# Surrogate-model predictions for possibly hypothetical materials (not first-principles results)

Within ML-r²SCAN and r²SCAN+rVV10, monoclinic In₂Te₂Se (Cc) is found to have a low-frequency dielectric constant of 12.1.
Ta4V6Zn9Sn4O38 (P-1) was studied in ML-r²SCAN and HSE06, where its low-frequency dielectric constant equals 26.7.
CrV2MoO6 (R3) was studied in ML-r²SCAN+U and HSE06, where its low-frequency dielectric constant equals 14.1.
trigonal SrPdTeO₆ (P312) was studied in ML-r2SCAN, where its low-frequency dielectric constant equals 9.5.
TiS2 (P63mc) was studied in ML-r²SCAN and r²SCAN+rVV10, where its low-frequency dielectric constant equals 106.
cubic Gd₂MgO₄ (Fd-3m) was studied in ML-r²SCAN and HSE06, where its low-frequency dielectric constant equals 15.0.
orthorhombic W₂O₄(P₂O₇) (Pnma) was studied in ML-r²SCAN+U, where its low-frequency dielectric constant equals 11.2.
monoclinic Tl₂CrH₂F₈ (P2₁) was studied in ML-r²SCAN+U and HSE06, where its low-frequency dielectric constant equals 10.9.
rhombohedral BiGaO₃ (R-3c) was studied in ML-r²SCAN+U and HSE06, where its low-frequency dielectric constant equals 75.
Ra2LaVO6 (R-3m) was studied in ML-PBE0, where its low-frequency dielectric constant equals 59.9.
Nd6MoO12 (R-3) was studied in ML-r²SCAN and HSE06, where its low-frequency dielectric constant equals 27.6.
Within ML-r2SCAN, trigonal NaLi₅Zn₃Se₃O₃ (P31m) is found to have a low-frequency dielectric constant of 10.1.
monoclinic SnTeS (P2₁/c) was studied in ML-r²SCAN+rVV10, where its low-frequency dielectric constant equals 11.0.
rhombohedral HgW₃O₇ (R3) was studied in ML-r²SCANh, where its low-frequency dielectric constant equals 16.5.
Within ML-r2SCAN, monoclinic SnIF (P2₁/c) is found to have a low-frequency dielectric constant of 19.8.
Within ML-r²SCAN and r²SCAN+rVV10, triclinic C₆H₁₀N₄O₈S₂Hg (P-1) is found to have a low-frequency dielectric constant of 5.38.